Estimated by a model fitted to DFT

theta-aluminum oxide, Be–Si complex (Be_Al–Si_Al) | ML-estimated HSE06 | association energy for n-type limit, EF = Ec (positive = bound): -0.14 eV
YOF in R-3m, Ti migration by the interstitial mechanism, rhombohedral, charge +4 | surrogate r2SCAN | migration barrier: 1.96 eV
ceria (CeO2) in Fm-3m, Mg on Ce's site next to interstitial Mn | ML-predicted HSE06 (remark: shallow levels aren't counted) | charge-state transition level (4+/3+) under the CBM: 2.69 eV
ferroelectric orthorhombic hafnia, W–Li complex (W_Hf–Li_i) | ML-predicted HSE06 | association energy for W_Hf^+ + Li_i^+ -> (W_Hf-Li_i)^2+ (positive = bound): 0.12 eV
zinc-blende gallium(III) arsenide, Se–Cr complex (Se_As–Cr_i) | ML-HSE06 | association energy for Se_As^+ + Cr_i^0 + e⁻ -> (Se_As-Cr_i)^0 (positive = bound): 0.22 eV
ordered zinc-blende In0.5Ga0.5As in P-4m2, vacancy-assisted diffusion of substitutional F on As sites, q = +3 | ML-predicted HSE06 | migration barrier: 2.2 eV
hexagonal lanthana in P-3m1, vacancy-assisted diffusion of substitutional Cl on O sites, q = +1 | ML-HSE06 | migration barrier: 2.66 eV
cubic BAs in F-43m, interstitial H next to interstitial O | ML-HSE06 | association energy for p-type limit, EF = Ev (positive = bound): 0.74 eV
diamond-cubic silicon in Fd-3m, vacancy-assisted diffusion of substitutional I on Si sites, q = +1 | ML-predicted r2SCAN | migration barrier: 1.96 eV
wurtzite aluminum nitride in P6_3mc, Nb–C complex (Nb_Al–C_i) | ML-predicted HSE06 (remark: shallow levels aren't counted) | charge-state transition level (0/-) referenced to the VBM: 4.51 eV
rutile germania, As–P complex (As_Ge–P_O) | estimated HSE06 | association energy for As_Ge^+ + P_O^0 -> (As_Ge-P_O)^+ (positive = bound): 0.54 eV
cubic diamond (carbon), As–Nb complex (As_C–Nb_C) | ML-HSE06 | association energy for As_C^0 + Nb_C^- -> (As_C-Nb_C)^- (positive = bound): 2.3 eV
anatase titania in I4_1/amd, Ge–Hf complex (Ge_Ti–Hf_Ti) | ML-HSE06 | association energy for Ge_Ti^0 + Hf_Ti^0 -> (Ge_Ti-Hf_Ti)^0 (positive = bound): -0.01 eV
B4 zinc(II) oxide, vacancy–Fe complex (V_O–Fe_i) | estimated HSE06 (remark: shallow levels aren't counted) | charge-state transition level (4+/3+) referenced to the VBM: 0.28 eV
rock-salt titanium mononitride in Fm-3m, vacancy-assisted diffusion of substitutional As on Ti sites | estimated r2SCAN | migration barrier: 3.5 eV
4H-silicon carbide, Mg–Zn complex (Mg_C–Zn_Si) | estimated HSE06 (remark: shallow levels aren't counted) | charge-state transition level (2+/+) referenced to the VBM: 0.51 eV
α-gallium(III) nitride, Mo–Zr complex (Mo_Ga–Zr_Ga) | ML-predicted HSE06 | association energy for Mo_Ga^2+ + Zr_Ga^+ -> (Mo_Ga-Zr_Ga)^3+ (positive = bound): -0.76 eV
beta-Ga2O3 in C2/m, In on Ga's site next to Y on Ga's site | ML-estimated HSE06 | association energy for In_Ga^0 + Y_Ga^0 -> (In_Ga-Y_Ga)^0 (positive = bound): -0.02 eV
periclase (magnesia), As–F complex (As_O–F_i) | ML-predicted HSE06 (remark: shallow levels aren't counted) | charge-state transition level (0/-) referenced to the VBM: 3.24 eV
alpha-quartz silicon dioxide, Cu–Ge complex (Cu_Si–Ge_Si) | estimated HSE06 (remark: shallow levels aren't counted) | charge-state transition level (+/0) referenced to the VBM: 0.26 eV
monoclinic zirconium dioxide, Ba–Si complex (Ba_Zr–Si_Zr) | surrogate HSE06 | association energy for neutral pair from neutral constituents (positive = bound): 1.8 eV
hafnon (hafnium orthosilicate), Ga–Ga complex (Ga_Hf–Ga_Si) | surrogate HSE06 | association energy for Ga_Hf^- + Ga_Si^- -> (Ga_Hf-Ga_Si)^2- (positive = bound): -0.12 eV
MoS2 in P63/mmc, W migration by the interstitial mechanism, bulk 2H, charge 0 | estimated r2SCAN | migration barrier: 1.47 eV
beta-silicon nitride, Ta–vacancy complex (Ta_Si–V_Si) | ML-predicted HSE06 | association energy for EF = Ev + Eg/2 (positive = bound): 2.92 eV